Surrogate-model predictions

Within ML-estimated r2SCAN+rVV10, Pnma PtGe(001) on Pnma Cr3C2(001) is found to have a separation work of 3.04 J m-2.
a cubic Ca(100)/cubic Na₂S(111) junction was studied in ML-estimated r2SCAN+rVV10 (remark: this method failed a lab check: work of separation), where its separation work equals 0.43 J m-2.